Calculated results with some random noise added

- 4H-SiC, V_Si–V_Si: approximate HSE06 (remark: v_Si–v_Si(0) can rearrange into a lower defect; v_Si–v_Si(-1) can rearrange into a lower defect; the host may rearrange around v_Si–v_Si(-1)) acceptor level (0/1-) above E_v 2.22 eV
- ZrSiO₄ (space group I4₁/amd, tetragonal), V_Si center: approximate HSE06 (remark: v_Si(0) can rearrange into a lower defect; the host may rearrange around v_Si(0); the host may rearrange around v_Si(-1); v_Si can rearrange into a lower defect) acceptor level (0/1-) above E_v 2.03 eV
- cubic diamond (C), Sn_C–Mg_C: approximate HSE06 double donor level (2+/1+) above E_v -0.47 eV
- AlN, V_Al–Zn_Al: approximate HSE06 (remark: Zn_Al–v_Al(-4) may not be converged; Zn_Al–v_Al can rearrange into a lower defect) transition level (3-/4-) above E_v 3.12 eV
- ZnGaInO₄ (space group P2/m, monoclinic), V_O–Li_Zn, an ordered alloy: approximate HSE06 transition level (1+/1-) above E_v 3.37 eV
- monoclinic ZrO₂ (space group P2₁/c, monoclinic), Ta_Zr–Al_Zr: approximate HSE06 donor level (1+/0) above E_v 0.99 eV
- zinc-blende SiGe (space group F-43m), P on Ge's site next to a vacancy of Si, an ordered alloy: approximate HSE06 acceptor level (0/1-) above E_v 0.17 eV
- monoclinic HfO₂, Sn_Hf–Mg_Hf: approximate HSE06 (remark: the host may rearrange around Mg_Hf–Sn_Hf(+1); a lower state of Mg_Hf–Sn_Hf(+1) may be missing) donor level (1+/0) above E_v 0.61 eV